ML-DFT-r2SCAN gives C2V3(001) surface (space group Fddd, No. 70) a surface energy σ of 2.6 J/m². ML-DFT-r2SCAN predicts that DyN2Th8(121) surface (space group I4/m, No. 87) has a surface energy σ of 1.1 J/m². ML-r2SCAN+U predicts that Ga4Hg3Ni4O22Pu3(001) surface (space group C2/m, No. 12) has a surface energy σ of 0.9 J/m². ML-DFT-r2SCAN predicts that CoCu3(001) surface (space group Pmmm, No. 47) has a surface energy σ of 1.8 J/m². ML-r2SCAN+rVV10 gives Al2MgSTe3(010) surface (space group Aem2, No. 39) a surface energy σ of 0.5 J/m². ML-r2SCAN+rVV10 predicts that B2F8Mg(11-1) surface (space group C2/c, No. 15) has a surface energy σ of 0.3 J/m². ML-DFT-r2SCAN predicts that Mo3Pd3V2(211) surface (space group I4cm, No. 108) has a surface energy σ of 2.4 J/m². ML-DFT-r2SCAN gives the (151) surface of Ti5Co4Si (space group Cmmm) a surface energy σ of 2.2 J/m².